The numbers that follow are not calculations or measurements: all are machine-learned estimates of what the specified method would give. Some random noise has been added.

For a pair of adjacent defects in zinc-blende ZnSe comprising a vacancy left by a missing Zn atom and one Ti atom in place of a host Zn atom, the estimated HSE06 defect-pair binding energy (all species neutral, positive for attraction) is about 2.9 eV.
Estimated HSE06 puts the binding energy (energy released when two neutral defects form a neutral pair) for one Ti atom adsorbed on the sheet and the Cu adatom side by side in monolayer WSe2 at about 1.9 eV.
As for one P atom in place of a host O atom with the Ru interstitial as its nearest neighbour in litharge-type SnO, the pair binding energy (energy of the isolated neutral defects minus that of the neutral pair) with estimated HSE06 comes out at 1.6 eV.
Applied to the first-neighbour pair formed by one As atom in place of a host N atom and Sb on the N sublattice in β-Si3N4, estimated HSE06 gives the defect-pair binding energy (all species neutral, positive for attraction) as 0.5 eV.
Estimated HSE06 puts the pair stabilization energy (energy saved by combining two neutral defects into a neutral complex) for an interstitial S atom immediately neighbouring substitutional Zn on the Ga site in GaP (F-43m) at 0.5 eV.
For one P atom in place of a host Ge atom and an empty O lattice site in adjacent positions in the GeO2 (P42/mnm) lattice, estimated HSE06 gives the binding energy (separated minus paired, all defects neutral) as about 0.04 eV.
Going by estimated HSE06, the defect-pair binding energy for the Cd-on-Ti substitution directly beside a single N interstitial in SrTiO3 (remark: all defects neutral) should be 0.6 eV.
The table lists the estimated HSE06 pair stabilization energy (energy saved by combining two neutral defects into a neutral complex) for an extra Ru atom between lattice sites paired with a single Bi atom replacing N at nearest-neighbour distance in GaN as 1.06 eV.
Turning to the nearest-neighbour configuration of a single Cu interstitial and Ti at an interstitial site in monoclinic ZrO2, the estimated HSE06 binding energy (neutral pair relative to its separate neutral parts, positive if bound) amounts to 0.48 eV.
